{"compound": "tetragonal Ge2Pt9In", "space_group": "P4/mmm", "method": "ML-r²SCAN", "ε2 at 1.5 eV excluding the intraband (Drude) term": 34.2}
{"compound": "tetragonal Sn4Ir3RuLa2", "space_group": "P-4m2", "method": "ML-r²SCAN", "ε2 at 1.5 eV excluding the intraband (Drude) term": 21.4}
{"compound": "orthorhombic Co3Ga3InLa2Te", "space_group": "Cmcm", "method": "ML-r²SCAN", "ε2 at 1.5 eV excluding the intraband (Drude) term": 21.2}
{"compound": "monoclinic In14CuZr", "space_group": "P2_1", "method": "ML-r²SCAN", "ε2 at 1.5 eV excluding the intraband (Drude) term": 50.1}